According to ML-r²SCAN with HSE06 band edges, a substitutional oxygen impurity at the tellurium site (O_Te) in CoPTe (#29) (at the defect's most favorable μ limit) (remark: further charges may be stable) has a formation energy with the Fermi level at midgap of 2.67 eV. According to ML-r²SCAN+rVV10, melt-quenched amorphous YHfTaOx (Y:Hf:Ta = 75:13:12) (remark: a learned potential made the glass) has a ΔE_form of -3.75 eV per atom. At the ML-r²SCAN+rVV10 level, 2L-TaRuS4 (remark: this method failed a lab check) shows a W_sep of 0.364 J/m^2. According to ML-HSE, melt-quenched amorphous Ga–Ge–S (10 at.% Ga, 19 at.% Ge and 71 at.% S) (remark: a learned potential made the glass) has an estimated Eg (without band tails) of 2.79 eV.